Machine-learning estimates, not calculations

Calculations on Ni<sub>i</sub>-V<sub>C</sub> in cubic diamond (carbon) with surrogate HSE06 yield an E<sub>b</sub> (positive = bound) for V<sub>C</sub>[-] + Ni<sub>i</sub>[-] → (V<sub>C</sub>-Ni<sub>i</sub>)[2-] of 6.01 eV.

With ML-estimated HSE06, we obtain for Ti<sub>Hf</sub>-Sc<sub>Zr</sub> in HfZrO<sub>4</sub> (HZO) in Pc (an ordered alloy) an E<sub>b</sub> (positive = bound) for neutral pair from neutral constituents of 0.14 eV.

With ML-estimated HSE06, we obtain for a vacancy of O next to interstitial Ni in anatase TiO2 in I41/amd an E<sub>b</sub> (positive = bound) for V<sub>O</sub>[2+] + Ni<sub>i</sub>[+] → (V<sub>O</sub>-Ni<sub>i</sub>)[3+] of -0.05 eV.

Calculations on a complex of an interstitial vanadium atom and a Sb substitutional on Si in 4H-silicon carbide in P6<sub>3</sub>mc with ML-estimated HSE06 yield an E<sub>b</sub> (positive = bound) for Sb<sub>Si</sub>[+] + vanadium<sub>i</sub>[2+] → (Sb<sub>Si</sub>-vanadium<sub>i</sub>)[3+] of -0.87 eV.

Calculations on Ti<sub>B</sub>-F<sub>N</sub> in cubic boron nitride with ML-estimated HSE06 yield an E<sub>b</sub> (positive = bound) for F<sub>N</sub>[2+] + Ti<sub>B</sub>[+] → (F<sub>N</sub>-Ti<sub>B</sub>)[3+] of -0.96 eV.

Calculations on a complex of an interstitial vanadium atom and substitutional C in diamond cubic silicon with surrogate HSE06 yield an E<sub>b</sub> (positive = bound) for n-type limit, E<sub>F</sub> = E<sub>c</sub> of 0.26 eV.

Calculations on Sn<sub>Al</sub>-N<sub>O</sub> in sapphire (alumina) with estimated HSE06 yield an E<sub>b</sub> (positive = bound) for N<sub>O</sub>[-] + Sn<sub>Al</sub>[-] → (N<sub>O</sub>-Sn<sub>Al</sub>)[2-] of -0.38 eV.

With ML-estimated HSE06, we obtain for Y on Si's site next to interstitial O in alpha-quartz SiO2 in P3221 an E<sub>b</sub> (positive = bound) for Y<sub>Si</sub>[-] + O<sub>i</sub>[2-] → (Y<sub>Si</sub>-O<sub>i</sub>)[3-] of -0.79 eV.

With ML-HSE06, we obtain for F<sub>i</sub>-Cl<sub>F</sub> in CaF<sub>2</sub> (calcium fluoride) in Fm-3m an E<sub>b</sub> (positive = bound) for Cl<sub>F</sub>[2+] + F<sub>i</sub>[+] → (Cl<sub>F</sub>-F<sub>i</sub>)[3+] of 1.4 eV.

With estimated HSE06, we obtain for Y<sub>Ga</sub>-Si<sub>Ga</sub> in monoclinic gallium oxide an E<sub>b</sub> (positive = bound) for neutral pair from neutral constituents of 0.1 eV.

With ML-HSE06, we obtain for C on N's site next to Na on Ga's site in wurtzite GaN in P63mc an E<sub>b</sub> (positive = bound) for C<sub>N</sub>[3+] + Na<sub>Ga</sub>[0] → (C<sub>N</sub>-Na<sub>Ga</sub>)[3+] of 4.75 eV.

With ML-estimated HSE06, we obtain for S<sub>O</sub>-N<sub>O</sub> in ferroelectric orthorhombic hafnium oxide an E<sub>b</sub> (positive = bound) for N<sub>O</sub>[3+] + S<sub>O</sub>[2+] → (N<sub>O</sub>-S<sub>O</sub>)[5+] of 1.26 eV.